{"formula": "La0.5Bi0.5InO3/Ba0.5Ca0.5GeO3 on SrTiO3(001)", "xc": "an ML model of a dielectric-dependent hybrid + SOC", "remark": "this method failed a lab check", "valence band lineup (La0.5Bi0.5InO3 measured from Ba0.5Ca0.5GeO3) [eV]": 0.93}
{"formula": "Ca0.5Pb0.5Zr0.5Sn0.5O3/AgTaO3 grown on SrZr0.5Ti0.5O3(001)", "xc": "an ML model of a dielectric-dependent hybrid + SOC", "remark": "this method failed a lab check", "valence band lineup (Ca0.5Pb0.5Zr0.5Sn0.5O3 measured from AgTaO3) [eV]": 0.27}